Estimated by a model fitted to DFT

According to ML-HSE06 hybrid DFT, the Pt_Si–Cu_i pair in 4H-CSi (remark: shallow levels aren't counted) has a (0/+) charge transition level above the VBM of 0.82 eV.
According to surrogate r2SCAN meta-GGA, interstitial sulfur (S_i) diffusion in O2Zr [P21/c, #14] (monoclinic, q = 0) has a migration barrier of 1.84 eV.
At the ML-estimated HSE06 hybrid DFT level, the Ta_Hf–Na_i pair in polar orthorhombic HfO2 [Pca21, #29] (remark: shallow levels aren't counted) shows a (3-/2-) charge transition level above the VBM of 5.24 eV.
At the surrogate HSE06 hybrid DFT level, the Cu_i–F_i pair in alpha-Al2O3 shows a binding energy for neutral pair from neutral constituents (positive = bound) of 6.66 eV.